Output of a DFT surrogate for possibly hypothetical materials (not first-principles results).

Y₂HfO₅ [C2/c] | ML-DFT-HSE06 | electronic polarisability 12.8 Å³ per formula unit
Ba₄RaO₅ [I4/m] | ML-DFT-r2SCAN | electronic polarisability 24.6 Å³ per formula unit